Estimates, from a fitted model

For each compound: ML-estimated band gap [electron volts]; ML-estimated thermal conductivity λ [W/(cm K)]; ML-estimated volume per atom [Å³]
LaP4KO12 is 7.8, 0.0238, 13.77
Ba2HoInSe5 is 2.3, 0.0074, 29.5
Rb2Zn6Si3NiO14 is 4.3, 0.0246, 14.14
Hf0.27Pt0.73I is 1.6, 0.0109, 28.4
Ca4PSbO is 1.6, 0.0178, 23.7
Na2Se0.96S0.04 is 2.0, 0.0416, 26.1
ZnCaP2O7 is 6.6, 0.0202, 11.61
KTe2Dy is 2.3, 0.0188, 35.1
BaGa1.7Sc0.3Se6Sn is 2.0, 0.0053, 28.0
NdYS3 is 2.3, 0.0155, 23.0
CsNdTe1.98Se0.02 is 2.3, 0.0116, 40.7
H4Pb3C4Cl4O4 is 4.1, 0.0098, 15.65
Ta3F8 is 1.6, 0.0299, 12.97
Zn0.98Cd0.02P2 is 2.1, 0.076, 20.1
Ba2Cd0.1Zn0.9S2Br2 is 3.6, 0.0072, 29.3
La0.74Bi1.26S3 is 1.1, 0.0071, 25.0
InSb0.9Ga0.1 is 0.22, 0.0297, 32.6
MgSnAs2 is 1.1, 0.056, 27.1
HfSc2S5 (Pnma, No. 62) is 1.7, 0.0226, 19.65
Cu0.6Co0.4Te6O13 is 2.5, 0.0184, 14.53
As3CuTe5 is 0.58, 0.0118, 26.8
Rb2AgPO4 is 3.6, 0.0089, 17.85
SiIn2Te is 1.0, 0.0383, 30.6
HoSbSe2O is 0.9, 0.0153, 22.0
Ag2C6O13 is 4.3, 0.0146, 12.12
KBaTaS4 is 3.0, 0.0099, 28.6
RbBa6Sr4F21 is 10.2, 0.0229, 18.67
In0.68Al0.32Sb0.72As0.28 is 0.72, 0.0342, 30.4
ZrK4Se4 is 2.8, 0.0094, 34.4
Dy4Zr3S11.4Se0.6 is 1.6, 0.0109, 21.0
Bi5Fe6IO16 is 2.0, 0.0250, 14.12
HoNi0.92Sb0.98As0.02 is 0.15, 0.0278, 20.7